Estimates, from a fitted model

Columns: ML-estimated compression modulus [GPa]; ML-estimated ΔH_f [eV/atom]; ML-estimated heat conductivity [W/(m K)]; ML-estimated θ_D [kelvin]; ML-estimated melting point [K]
Ba2GdCu4Sc8 (space group Cmmm, No. 65) | 41 -0.15 6.1 225 1030
GaSmO3 | 190 -3.09 6.1 513 2025
Cu0.4Zn0.6O | 120 -1.37 5.5 381 1565
Ba0.9Eu0.1TiO3 | 130 -3.47 3.12 427 1869
Ca5P3H0.3Cl0.43O12.57 | 90 -3.20 2.13 531 1789
Zr2CO | 220 -2.06 37.1 566 2960
NaLaSeO | 54 -2.58 2.93 274 1609
Sb4O7 | 54 -1.51 3.60 330 1163